Learned estimates of DFT results for known or invented materials (not first-principles results):

Calculations on Ge16PF31 in #1 with ML-r²SCAN+U yield a shear modulus μ of 7.2 GPa. With ML-r2SCAN meta-GGA, we obtain for B5C3O2 in Fm-3m a shear modulus μ of 175 GPa. Calculations on VRh3O6 in #1 with ML-r²SCAN+U yield a shear modulus μ of 99 GPa. Calculations on Y4AsC2Bi in Cm with ML-r2SCAN meta-GGA yield a shear modulus μ of 45.4 GPa. Calculations on Cu5CaO6 in #131 with ML-r²SCAN+U yield a shear modulus μ of 39.8 GPa. With ML-r2SCAN meta-GGA, we obtain for Ag3Sb8As4Au in #160 a shear modulus μ of 20.8 GPa. Calculations on ScMgGe in P-1 with ML-DFT (PBEsol) yield a shear modulus μ of 44.7 GPa. Calculations on Ir4ZrCa2Ge3 in #216 with ML-r2SCAN meta-GGA yield a shear modulus μ of 50 GPa. With ML-r²SCAN+U, we obtain for Ti7Mn4TcO24 in P21/c a shear modulus μ of 101 GPa. Calculations on Sr2CaSb2 in Ibam with ML-r²SCAN+rVV10 yield a shear modulus μ of 16.8 GPa. Calculations on MgNb2Si2 in P4/mbm with ML-r2SCAN meta-GGA yield a shear modulus μ of 106 GPa. With ML-r2SCAN meta-GGA, we obtain for Al3ScSb4 in #8 a shear modulus μ of 22.2 GPa. Calculations on Zr5BaSb2P6 in #123 with ML-r2SCAN meta-GGA yield a shear modulus μ of 44.4 GPa. With ML-r2SCAN meta-GGA, we obtain for La2Ni3Zn in Pmc21 a shear modulus μ of 20.1 GPa. Calculations on Pb3GeS4 in #146 with ML-r²SCAN+rVV10 yield a shear modulus μ of 13.2 GPa. With ML-r2SCAN meta-GGA, we obtain for AlCuNd in #189 a shear modulus μ of 34.1 GPa. With ML-DFT (PBEsol), we obtain for ordered Zr0.5Ti0.5Se in #166 a shear modulus μ of 53 GPa. Calculations on Ir2TaScCa in #119 with ML-r2SCAN meta-GGA yield a shear modulus μ of 38.1 GPa. Calculations on BaSrAs6 in Cm with ML-r²SCAN+rVV10 yield a shear modulus μ of 23.3 GPa. With ML-r2SCAN meta-GGA, we obtain for W12FeB3 in Pmmm a shear modulus μ of 162 GPa. Calculations on Hg2RhSr in #63 with ML-r2SCAN meta-GGA yield a shear modulus μ of 20.0 GPa. Calculations on K4Mg3ZnAs4 in F-43m with ML-r2SCAN meta-GGA yield a shear modulus μ of 21.8 GPa. Calculations on CuNb15B16 in #35 with ML-r2SCAN meta-GGA yield a shear modulus μ of 203 GPa. Calculations on Al7Rb3S12 in #4 with ML-r2SCAN meta-GGA yield a shear modulus μ of 15.4 GPa.